Machine-learned estimates follow: all values approximate what the named method would give, and none is a calculation or measurement. Some random noise has been added.

We report the ML-HSE06 binding energy (positive if they attract) (between neutral defects) for Cl on O's site next to interstitial Pd in Cu2O (Pn-3m) as 1.2 eV.
Evaluating the interfacial work of separation (both surfaces relaxed, impurity retained by the one that binds it more strongly) for the Al (111)/HfC (110) boundary decorated with a sheet density of 6.0e14 S atoms per cm² (remark: not checked against measurements) with ML-r2SCAN gives 2.0 J/m2.
If you need the E_b for neutral defects (positive = bound) for the complex formed by an oxygen vacancy defect and a zinc interstitial defect in cubic yttrium(III) oxide (Ia3̄), ML-HSE06 gives about 2.8 eV.
In the ML-HSE06 description of Pt on Ge's site next to Sr on Ge's site in diamond-cubic Ge (Fd-3m), the binding energy E_b (> 0 is attractive) for neutral pair from neutral constituents is 1.0 eV.
ML-HSE06 pair binding energy for the Nb adatom in the first coordination shell of Be at a site normally held by Mo in monolayer MoSe2 (remark: all defects neutral): 4.5 eV.
For the W (110)/S-ended Ti2SC (0001) interface after the addition of 9.0 S atoms per square nanometre (remark: this method has passed no lab check, and failed one on pairs that react), the relaxed separation work expected from ML-r²SCAN+rVV10 is 0.5 J/m2.
The ML-r2SCAN segregation energy (dopant energy at the best interface site minus that inside the semiconductor) for B on the Ge sublattice at the plane of contact between Rh and Ge (001) (remark: an idealized interface) is -0.30 eV.
For Al-ended AlB2 (0001) coated with In (101), with 1.29 ML of Cl at the boundary (remark: not checked against measurements), the relaxed film-substrate work of separation at the ML-r2SCAN level of theory is 0.10 J/m2.
The ML-r2SCAN prediction for the interface segregation energy (referenced to the dopant inside the semiconductor, negative if the best interface site attracts it) of an interstitial Hf atom at the junction of Pd and Si (001) (remark: an idealized interface) is -2.5 eV.
